Surrogate-model predictions

Formula; Functional; Remark; Result
cubic BaZrO3 (110) grown on HfO2 (110) (Pca21); ML-predicted r²SCAN+rVV10; -; work of separation per unit area 1.99 J/m^2
CuAu(101) on SiO2(111) (α-cristobalite structure); ML-predicted r²SCAN+rVV10; this method failed a lab check: a work of adhesion's change between two substrates; interface separation energy 0.51 J/m^2
hexagonal TaSi2 (10-10) grown on orthorhombic Nb2B3 (010); ML-predicted r²SCAN+rVV10; -; work of separation per unit area 3.97 J/m^2
cubic Li (111) grown on hexagonal V2GaC (0001); ML-predicted r²SCAN+rVV10; -; work of separation per unit area 2.29 J/m^2
Pm-3m Pd3Sn(100) on Fm-3m SnTe(100); ML-predicted r²SCAN+rVV10; this method failed a lab check: work of separation; work of separation per unit area 2.18 J/m^2
Mg (0001) deposited on tetragonal zirconia-structured ZrO2 (001); ML-predicted r²SCAN+rVV10; this method failed a lab check: a work of adhesion's change between two substrates; interface separation energy 0.98 J/m^2
orthorhombic ScGe (010) grown on orthorhombic Na2S5 (011); ML-predicted r²SCAN+rVV10; this method failed a lab check: work of separation; work of separation per unit area 1.84 J/m^2
Pnma K2SO4(100) on Cmc21 Ge2ON2(110); ML-predicted r²SCAN+rVV10; -; work of separation per unit area 0.96 J/m^2
tetragonal Sr2Nb5O9 (001) grown on tetragonal AuBr (001); ML-predicted r²SCAN+rVV10; this method failed a lab check: work of separation; work of separation per unit area 0.96 J/m^2
monoclinic LaNbO4 (110) grown on trigonal MgBr2 (0001); ML-predicted r²SCAN+rVV10; -; work of separation per unit area 0.3 J/m^2
P63mc BeO(11-20) on P63mc CdSe(10-10); ML-predicted r²SCAN+rVV10; -; work of separation per unit area 0.27 J/m^2
CoAl(110) on ZrN(001) (rock salt structure); ML-predicted r²SCAN+rVV10; this method has passed no lab check, and failed one on pairs that react; interface separation energy 2.75 J/m^2
cubic Ta (100) grown on cubic CdS (110); ML-predicted r²SCAN+rVV10; this method failed a lab check: work of separation; work of separation per unit area 2.32 J/m^2
cubic Ag (100) grown on cubic Al (100); ML-predicted r²SCAN+rVV10; -; work of separation per unit area 2.4 J/m^2
hexagonal LiO (11-20) grown on rhombohedral RbHoSe2 (0001); ML-predicted r²SCAN+rVV10; -; work of separation per unit area 0.46 J/m^2
rhombohedral MgPSe3 (0001) grown on rhombohedral MoS2 (0001); ML-predicted r²SCAN+rVV10; -; work of separation per unit area 0.27 J/m^2